Estimates, from a fitted model

Columns: ML-estimated polycrystalline shear modulus [GPa]; ML-estimated Debye temperature θ_D [kelvin]; ML-estimated formation enthalpy [eV/atom]; ML-estimated bulk modulus [GPa]; ML-estimated highest zone-centre phonon frequency [meV]
Ni4Sn1.54Sb10.46, 40 240 -0.19 90 27.7
ZnTiPd2Sb2, 38 260 -0.60 100 30.1
cubic PSiZn (Im-3m), 48 430 -0.24 75 58.2
Na2SbSeI3, 7.1 140 -0.86 14 25.0